Surrogate-model predictions

hexagonal Hf3Al3C5(0001) grown on fcc Al(100)
functional: surrogate r2SCAN+rVV10
work per unit area to separate the interface into two free surfaces: 2.33 J m-2